A machine-learned model estimated all of the following values to approximate the stated functional; they are not calculations or measurements. Some random noise has been added.

Modelling an interstitial Hf atom trapped by the BiV complex in germanium with surrogate HSE06, one finds that the interstitial binding energy (relative to the existing neutral cluster and a distant neutral interstitial, positive if bound) is about 3.0 eV.
Surrogate HSE06 | a complex of Pt at an interstitial site and Be on the Ge sublattice at nearest-neighbour separation in SiGe, ordered as zinc blende (the real alloy is random) | pair binding energy (neutral charge states, negative if unbound) | about 1.4 eV
Going by surrogate HSE06, the neutral-interstitial binding energy for an extra Co atom between lattice sites held at a monovacancy with three Sb substituted in its first shell in Ge (Fd-3m) should be 2.1 eV.
The surrogate HSE06 prediction for the pairwise binding energy of a single B atom replacing Ge and Ba occupying one Ge site in adjacent positions in the germanium lattice (remark: all defects neutral) is about 0.7 eV.
The surrogate HSE06 number for the defect binding energy (pair and separate parts all uncharged, positive means bound) of one F atom in place of a host Si atom next to one B atom in an interstitial position in SiGe, ordered as zinc blende (the real alloy is random) is about 4.0 eV.
With the surrogate HSE06 functional, the binding energy (drop in energy from two distant neutral defects to one neutral pair) for the nearest-neighbour pair of one Ni atom in an interstitial position and the La-on-Si substitution in Si works out to 2.0 eV.
Q: What is the surrogate HSE06 total binding energy (energy released on assembling the neutral cluster from isolated neutral defects) for the As2BV complex in Si (Fd-3m)? A: 4.22 eV.
With surrogate HSE06, the binding energy (energy released when two neutral defects form a neutral pair) for Ta occupying one Ge site and a substitutional O atom in adjacent positions in the germanium lattice is 2.99 eV.
Within surrogate HSE06, the binding energy (drop in energy from two distant neutral defects to one neutral pair) for the first-neighbour pair formed by the Fe-on-Ge substitution and a single Li interstitial in SiGe, ordered as zinc blende (the real alloy is random) comes to 1.7 eV.
For the incremental interstitial binding energy of the defect in silicon made by adding a single Zn interstitial to the Al3V cluster (remark: all defects neutral), surrogate HSE06 yields 2.35 eV.
